Rough figures, taken from calculations and perturbed at random

HfO2 (Pca21), F on O's site next to Si on Hf's site / approximate HSE06 / binding energy (positive if they attract) (between neutral defects): 1.4 eV